Estimates, from a fitted model

Each compound, then its ML-estimated bandgap [eV]
CsPrSe3Zn | 2.52
Rb2Mn0.8Nd0.2Te2 | 2.31
As10I18O19 | 2.05
Cu2P2S6Zn | 2.51
Gd2BeTiO6 | 4.00
Cd4CsGa5Se12 | 2.28
KLa0.25Nd0.75Te2 | 2.19
MgCr2Se4 (Fd-3m) | 1.42